# ML estimates for materials that may not exist (not calculations)

R-3m RbErO2(0001) on Fd-3m Ge(111) was studied in ML-r²SCAN+rVV10 (remark: this method failed a lab check), where its ideal work of separation equals 0.5 J/m^2.
Fm-3m NdS(100) on Pbca PdS2(001) was studied in ML-r²SCAN+rVV10 (remark: this method failed a lab check), where its ideal work of separation equals 1.3 J/m^2.
tetragonal InPS4 (100) covered by bct In (101) was studied in ML-r²SCAN+rVV10 (remark: this method failed a lab check), where its ideal work of separation equals 0.5 J/m^2.
Within ML-r²SCAN+rVV10, cubic Ge (110) covered by cubic CaS (100) (remark: this method failed a lab check) is found to have an ideal work of separation of 0.4 J/m^2.
Within ML-r²SCAN+rVV10, orthorhombic SrSi6N8 (100) covered by trigonal Sc2C (01-11) (remark: this method failed a lab check) is found to have an ideal work of separation of 2.9 J/m^2.
cubic PtAl (100) covered by fcc Cu (111) was studied in ML-r²SCAN+rVV10 (remark: this method failed a lab check), where its ideal work of separation equals 2.9 J/m^2.
cubic Si (100) covered by cubic SrO (100) was studied in ML-r²SCAN+rVV10 (remark: this method failed a lab check), where its ideal work of separation equals 1.1 J/m^2.
cubic Laves phase ZrW2 (100) covered by tetragonal NbRu (111) was studied in ML-r²SCAN+rVV10 (remark: this method failed a lab check), where its ideal work of separation equals 5.8 J/m^2.
Within ML-r²SCAN+rVV10, tetragonal Mo2N (101) covered by cubic V3Ge (111) (remark: this method failed a lab check) is found to have an ideal work of separation of 5.7 J/m^2.
F-43m BN(110) on P-4m2 AlGaAs2(100) [zincblende (110)] was studied in ML-r²SCAN+rVV10 (remark: this method failed a lab check), where its ideal work of separation equals 0.4 J/m^2.
face-centered cubic Pt (111) covered by rutile-type IrO2 (101) was studied in ML-r²SCAN+rVV10 (remark: this method failed a lab check), where its ideal work of separation equals 2.7 J/m^2.
Within ML-r²SCAN+rVV10, cubic GaAs (110) covered by body-centered cubic Na (100) (remark: this method failed a lab check) is found to have an ideal work of separation of 0.8 J/m^2.
Within ML-r²SCAN+rVV10, cubic BaSnO3 (100) covered by cubic TiN (100), fit 2 (remark: this method failed a lab check) is found to have an ideal work of separation of 2.4 J/m^2.
orthorhombic Rh2S3 (001) covered by hexagonal SrTa4O11 (10-12), fit 2 was studied in ML-r²SCAN+rVV10 (remark: this method failed a lab check), where its ideal work of separation equals 1.0 J/m^2.
fcc Cu (110) covered by tetragonal Sn (101), fit 2 was studied in ML-r²SCAN+rVV10 (remark: this method failed a lab check), where its ideal work of separation equals 2.3 J/m^2.
Within ML-r²SCAN+rVV10, Fm-3m SrS(100) on P63/mmc AgAlO2(10-10) (remark: this method failed a lab check) is found to have an ideal work of separation of 0.5 J/m^2.
orthorhombic Ca2SnO4 (111) covered by cubic NiAl (110) was studied in ML-r²SCAN+rVV10 (remark: this method failed a lab check), where its ideal work of separation equals 1.5 J/m^2.
cubic RuAl (111) covered by tetragonal TiAl3 (101) was studied in ML-r²SCAN+rVV10 (remark: this method failed a lab check), where its ideal work of separation equals 5.4 J/m^2.
trigonal CaMg2As2 (0001) covered by cubic SrMg (100) was studied in ML-r²SCAN+rVV10 (remark: this method failed a lab check), where its ideal work of separation equals 1.0 J/m^2.
cubic ScPt (110) covered by cubic HfC (100), fit 3 was studied in ML-r²SCAN+rVV10 (remark: this method failed a lab check), where its ideal work of separation equals 2.3 J/m^2.
cubic SiC2N4 (111) covered by tetragonal Ga2AsP (112) [zincblende (110)] was studied in ML-r²SCAN+rVV10 (remark: this method failed a lab check), where its ideal work of separation equals 0.8 J/m^2.
P-6m2 WC(10-10) on Imma BaAg2(011) was studied in ML-r²SCAN+rVV10 (remark: this method failed a lab check), where its ideal work of separation equals 1.8 J/m^2.
cubic Rb2PtCl6 (100) covered by hexagonal K3Sb (0001) was studied in ML-r²SCAN+rVV10 (remark: this method failed a lab check), where its ideal work of separation equals 0.4 J/m^2.
Within ML-r²SCAN+rVV10, rhombohedral Ga2O3 (0001) covered by tetragonal CoPt (001) (remark: this method failed a lab check) is found to have an ideal work of separation of 1.8 J/m^2.